crystal & symmetry & theory & resistivity at 300 K [μΩ cm] \\
\hline
Cu$_{4}$Se$_{3}$S & Pmn2$_{1}$, No. 31 & ML-DFT (PBEsol) & 44.6 \\
RbSnTe$_{2}$ & I4/mcm, No. 140 & ML-PBEsol + spin-orbit coupling & 65 \\